Surrogate-model predictions

ML-predicted r2SCAN+rVV10 run on cubic Laves phase HfMo2(100) deposited on cubic aluminum phosphide (100) (remark: this method failed a lab check: work of separation) finished: ideal work of separation (W_sep) = 4.46 J/m²
ML-predicted r2SCAN+rVV10 run on L12 CuAu3(110) deposited on cubic LaPt2(110) finished: ideal work of separation (W_sep) = 3.23 J/m²